These calculated values have been blurred a little, so none is exact.

If approximate r2SCAN+rVV10 with HSE06 band edges is used for a tetragonal Mo$_{2}$N(100) contact on cubic K$_{2}$Se(110) (remark: this method failed a lab check: a barrier's change between two metals on one substrate), the resulting hole injection barrier is about 3.07 eV.
For interstitial phosphorus diffusion in zircon-type HfSiO$_{4}$ (#141, net charge +5) (remark: r2SCAN's barrier changed by -0.31 eV from the smaller supercell to the larger, so it may not be converged in the cell's size; In r2SCAN a form with the displaced host atom further from the guest, or the host further rearranged, lies up to 0.6 eV below the lowest compact form), the migration barrier E$_{m}$ in the [0 0 1] direction expected from approximate HSE06 is about 1.3 eV.
For the ΔE$_{seg}$ (bulk reference) of a-Pt$_{0.50}$Si$_{0.50}$/Si (contact sample 1, dopant: Al_Si, plane 1, site 1, NN: 4 Si), approximate r2SCAN (VASP, relaxed, k points: 4, spin orbit: False) yields about -0.59 eV.
Approximate r2SCAN+rVV10 with HSE06 band edges | the 2D heterostructure MgCl$_{2}$/SnS$_{2}$ (remark: this method failed a lab check: barrier for holes) | valence-band offset (SnS$_{2}$ minus MgCl$_{2}$) | 1.59 eV
The diffusion activation energy obtained with approximate r2SCAN for Ru migration by the vacancy mechanism in Au (Fm-3m, fcc, on Au's site, paired with a vacancy of Au) is about 1.09 eV.
The E$_{b}$ for neutral defects (isolated defects minus complex) obtained with approximate HSE06 for the Si$_\text{B}$-C$_\text{As}$ associate in cubic BAs is 3.7 eV.
System: an interfacial Sn_Ge or Sn_Si defect in the Si$_{0.75}$Ge$_{0.25}$/Si(110) heterostructure (1.19 x 10^14 cm^-2) (remark: the alloy is an ordered stand-in); functional: approximate r2SCAN; shift in band alignment of Si$_{0.75}$Ge$_{0.25}$ with respect to silicon: about 0.00 eV.
At the approximate PBE0 level, the transition level ε(+4/+3) measured from the VBM for La on Zr's site next to N on O's site in monoclinic ZrO2 (P21/c) (remark: the host may rearrange around La_Zr–N_O(+4)) is 1.33 eV.
For an interfacial Pb_Ge or Pb_Si defect in the Si$_{0.75}$Ge$_{0.25}$/Si(001) heterostructure (0.84 x 10^14 cm^-2) (remark: the alloy is an ordered stand-in), the interface segregation energy E$_{seg}$ with respect to bulk Si at the approximate r2SCAN level of theory is -0.02 eV.
